Estimates, from a fitted model

Table. ML-estimated band gap [electronvolts].
Rb2.5Cs0.5Ta2AgSe12 (space group P2_1/c): 1.44
Ga1.9Al0.1SiGeSe6: 2.22
TiTlTe0.4Se1.6: 0.49
AsCu3O4: 1.29
Ga0.91Fe0.09N: 2.76
NaAlS2: 4.34
Rb1.8Li0.2O: 2.49
K3Dy2Br9 (space group P-3m1): 4.76
Al1.97Fe0.03O3: 5.40
Ga1.9In0.1Se3: 2.25
Y1.94La0.06Zr2S2O5: 3.25
Eu0.6Ca0.4H2: 1.88
K2AgErBr5.19I0.81: 3.74
BaAl2PClO5: 6.22
Cs3Bi0.62Sb1.38Br9 (space group P-3m1): 2.43
Ru5As2O10Cl: 1.32